Surrogate-model predictions (not simulated directly).

crystal	symmetry	system	functional	remark	result
Tl4Ta2Se11	R3m	(01-18) surface	ML-r²SCAN+rVV10	-	surface energy 0.26 J/m2
K2Sr2Ca4RhAu4	R-3	-	ML-r2SCAN	-	resistivity at 300 K 41.5 μΩ cm
P63/mmc Cr2AlC(10-10) on I-42d CuAlSe2(101)	-	-	ML-r²SCAN+rVV10 with HSE06 band edges	this method failed a lab check	electron barrier 1.07 eV
a-Te86W14	-	-	ML-r²SCAN with HSE06's shift	a learned potential made the glass; this method failed a lab check	predicted Tauc gap 0.73 eV
β-BaZrF6	-	substitutional potassium impurity at the barium site	ML-r²SCAN with HSE06 band edges	further charges may be stable	transition level above valence band (0/-1) 2.30 eV
Y2CO5	C2/c	-	ML-r2SCAN	-	mean linear thermal expansion at 300 K 7.7 ppm/K
SiHg2TeS3	I-4m2	-	ML-r2SCAN	-	static dielectric constant 18.6
I impurity in W at T = 450 K	-	-	ML-r2SCAN	-	free energy of segregation to grain boundaries -2.38 eV
Nb5Te2	I4/mmm	-	ML-r²SCAN+rVV10	-	shear modulus 31.3 GPa
SrNiAl2	Cmcm	(001) surface plane	an ML model of the study of adsorption in HSE06+D4 (starting from r²SCAN's structures)	-	adsorption energy of O by HSE06+D4 -2.32 eV
Cu2Ni3S4	P-1	(1-11) surface plane	ML-r2SCAN	-	work function 5.45 eV
BaGe2	Pnma	N on Ge's site, in the growth that favours it most	ML-r²SCAN with HSE06 band edges	further charges may be stable	formation energy with Fermi level in mid gap 1.93 eV
amorphous Si56Y20Sc17Al7 oxide	-	-	ML-r2SCAN	a learned potential made the glass	formation energy -3.23 eV/atom
Bi2Cd4K3Se2	R-3m	(0001) surface	ML-r2SCAN	-	work function 2.18 eV
a-S24Sb30Se46	-	-	ML-r²SCAN+rVV10	a learned potential made the glass	Young's modulus 19.0 GPa
Sc8CrGa2	C2/m	-	ML-r2SCAN	-	bulk modulus 66 GPa